Estimated by a model fitted to DFT

| Crystal | Symmetry | Case | Theory | Migration barrier [eV] |
|---|---|---|---|---|
| 3C-SiC | F-43m | calcium–vacancy pair moving on the silicon sublattice, 2- charge state | ML-predicted r2SCAN | 4.32 |